Values estimated by a neural network for known or invented materials (not first-principles results):

film of Gd₃Si₅ on InGaP₂(110) by ML-r²SCAN => interfacial energy -0.22 J/m²
bilayer TiAgTe4 by ML-r²SCAN+rVV10 (remark: this method failed a lab check) => work of separation W_sep 0.382 J/m²